# Properties predicted by machine learning for known or invented materials (not calculations)

BaBeSiO4 (space group P6_3, No. 173) | ML-r2SCAN+rVV10 | electron effective mass: 0.5 m_e
Sm3SbGeS7 (space group P63) | ML-r²SCAN | electron effective mass: 0.9 m_e
Cs3K4Na2P3 (space group P2_1, No. 4) | ML-r²SCAN | electron effective mass: 0.25 m_e
Ca4Te3S3O16 (space group Pbam, No. 55) | ML-r²SCAN | electron effective mass: 1.9 m_e
NbMo7F24 (space group P-31m, No. 162) | ML-r2SCAN+U+rVV10 | electron effective mass: 20 m_e
C6H8MnO4 (space group P2/m, No. 10) | ML-r2SCAN+rVV10 | electron effective mass: 6 m_e
PrMnAsTe (space group P4/nmm) | ML-r²SCAN | electron effective mass: 0.8 m_e
Ge4H4CoAs2O6V2 (space group C2/c, No. 15) | ML-r2SCAN+rVV10 | electron effective mass: 4 m_e
Mg3TeSe2 (space group Cmcm, No. 63) | ML-r2SCAN+rVV10 | electron effective mass: 0.3 m_e
Ga5As3S3 (space group Pmm2, No. 25) | ML-HSE06 with spin-orbit coupling where it matters, over all directions | electron effective mass: 0.17 m_e
TiO(CrO4) (space group C2/c) | ML-r²SCAN | electron effective mass: 1.5 m_e
K4HgAs2 (space group R-3m, No. 166) | ML-r2SCAN+rVV10 | electron effective mass: 0.3 m_e